A fitted model's guesses for real and hypothetical materials

We ran ML-r2SCAN+rVV10 with HSE06 band edges on Fm-3m Ag(111) on Pnma CaZrO3(001) (remark: this method failed a lab check) and found that its n-type Schottky barrier is 2.03 eV. When BL PdTeS is calculated with ML-r2SCAN+rVV10 (remark: this method failed a lab check), the work of separation W_sep is 0.546 J/m^2.